Note: every value here is a machine-learned estimate of the named method's result; none was calculated or measured. Some random noise has been added.

This section concerns an interface holding fluorine at a dose of 1.1e15 cm^-2 between Pb (111) and V-terminated V2AlC (0001) (remark: not checked against measurements), whose work of separation (relaxed separated slabs minus the joined interface, per unit area, with the impurity on its preferred side) in ML-estimated r²SCAN is 0.1 J/m2.
ML-estimated r²SCAN predicts the relaxed separation energy per unit area for Cr (110) deposited over 1.2e15 carbon atoms per square centimetre on Pd2Si (11-21) (remark: not checked against measurements) to be 1.40 J/m2.
Our ML-estimated r2SCAN+rVV10 estimate of the relaxed separation work (lower of the values for leaving the impurity on the film or on the substrate) for a layer of Cu (111) on a substrate of LaScO3 (100) with chromium at 4.4 atoms per nm² sandwiched between them (remark: this method failed a lab check: a work of adhesion's change between two substrates) is 1.37 J/m2.
In ML-estimated r²SCAN, the relaxed separation energy per unit area associated with the Ni (001)/rock salt-type TaN (001) boundary decorated with chromium impurities at 1.2e15 cm⁻² (remark: not checked against measurements) is about 3.89 J/m2.
The ML-estimated r2SCAN+rVV10 number for the work of adhesion (energy per area to part the interface into relaxed surfaces, leaving the impurity where the energy is lower) of NiAl (110) in contact with K-terminated KMgF3 (001) across an interface containing 9.6e14 atoms/cm² of magnesium (remark: this method failed a lab check: a work of adhesion's change between two substrates) is about 0.39 J/m2.
The table lists the ML-estimated r²SCAN relaxed separation energy per unit area for the Ru (0001)/LiF (001) boundary decorated with 4.6e14 zirconium atoms per square centimetre (remark: not checked against measurements) as 0.66 J/m2.
